Machine-learning estimates for materials that may not exist (not first-principles results):

We ran ML-r²SCAN with HSE06 band edges on the Ta_{Sn} defect in thoreaulite (SnTa2O6) (in the growth environment that most promotes this defect) (remark: further charges may be stable) and found that its formation energy with Fermi level in mid gap is 2.51 eV.
We ran ML-r²SCAN+rVV10 with HSE06 band edges on the Fe_{Co} defect in cobaltous oxide (CoO) (No. 129) (in the growth environment that most promotes this defect) (remark: further charges may be stable) and found that its formation energy with Fermi level in mid gap is 0.80 eV.